These calculated values have been blurred a little, so none is exact

cubic BN, interstitial H with a vacancy left by a missing B atom as its nearest neighbour
functional: approximate HSE06
thermodynamic charge transition level (0/-1) from the valence band: 1.79 eV